Task: estimate the ML-HSE06 with spin–orbit coupling result for the junction between GaSb0.875As0.125 and Ga0.3125In0.6875P, (001) orientation, at the in-plane lattice constant of InAs (remark: this method failed a lab check).
Answer: conduction band offset (In0.6875Ga0.3125P relative to GaAs0.125Sb0.875) -0.29 eV